Estimates only: a machine-learned model predicted what each named method would give, and no value below is a calculation or measurement. Some random noise has been added.

For Bi_Si–Te_O in alpha-quartz SiO₂, the association energy (neutral pair from neutral constituents, positive if bound) at the ML-estimated HSE06 level of theory is 1.0 eV.
Next is P occupying one Se site immediately neighbouring one Ta atom adsorbed on the sheet in monolayer molybdenum diselenide, where ML-estimated HSE06 puts the binding energy (cost of moving the two defects far apart, all species neutral) at 1.6 eV.
For reference, the ML-estimated HSE06 association energy (isolated defects minus complex) for neutral pair from neutral constituents for a vacancy of Ga next to Ca on Ga's site in zinc-blende GaSb (F-43m) is 1.3 eV.
The entry for an added C atom on top of the layer as a nearest neighbour of a vacancy left by a missing Se atom in monolayer molybdenum diselenide records the ML-estimated HSE06 complex binding energy (sum of the two neutral formation energies minus that of the neutral pair) as 3.11 eV.
The binding energy (positive if they attract) (between neutral defects) that ML-estimated HSE06 assigns to interstitial Nb next to interstitial Ru in Si2N2O (Cmc21) is 2.8 eV.
System: a substitutional Pt dopant next to a substitutional Zr dopant in cubic diamond (carbon); functional: ML-estimated HSE06; binding energy Eb (energy released on pairing) for neutral defects: 0.9 eV.
The pairing energy (neutral defects, positive if bound) that ML-estimated HSE06 assigns to Cu in an interstitial position next to a Zr atom occupying an Al lattice site in B3 AlAs is 0.6 eV.
